Estimates, from a fitted model

# ML-estimated refractive index n; ML-estimated bulk modulus [GPa]
Na₂Ti₂O₅ (sodium dititanate) = 1.89 85
Bi₁₂FeK₆S₂₂ = 3.13 27.8
Na₃MnGePO₇ = 1.61 72
Ca₂Co₃H₁₃K₃ = 1.88 26.6
HgWO₃.₃Se₀.₇ = 2.40 56
Cr₃TeP₂H₈I₁₅ = 2.65 13.0
RbH₂AsO₄ (I4̄2d) = 1.54 26.5
KBe2AlO3F2 = 1.50 66